Sc4GeMg3 (Cmmm) | ML-hybrid DFT (HSE06) | estimated bandgap 0.00 eV
RbMoO2F3 (Imma) | ML-DD-RSH-CAM with spin-orbit coupling | estimated bandgap 8.15 eV
NaCaSbTe3 (Cm) | ML-HSE06 with spin-orbit coupling | estimated bandgap 0.94 eV
Co2As2O7 (P21/c) | ML-hybrid DFT (HSE06) | estimated bandgap 3.74 eV